Calculated results with some random noise added

4H-SiC, substitutional B on the C sublattice paired with interstitial F by approximate HSE06 => pair binding energy (B_C(-1) + F_i(+1) → B_C–F_i(0)) 2.33 eV
monoclinic HfO2, Y on Hf's site next to a vacancy of O by approximate HSE06 (remark: at or just beyond a band edge in HSE06) => transition level above valence band (-2/-3) 5.6 eV